Values estimated by a neural network for real and hypothetical materials (not calculations).

C20H14F4Bi2N4O2 in P-1, no. 2 by ML-r2SCAN+rVV10 => effective mass (holes) 4.6 m₀
barium strontium arsenide BaSr2As2 in P-3m1, no. 164, H substitutional on As, in the growth that favours it most by ML-r2SCAN+rVV10 with HSE06 band edges (remark: further charges may be stable) => formation energy with the Fermi level at midgap 1.06 eV
Fe2CuBa2N2P4O18 in P1, no. 1 by ML-HSE => predicted E_gap 2.98 eV
W in Al at 850 K by ML-r²SCAN => ΔG_seg (bulk → GB) -0.35 eV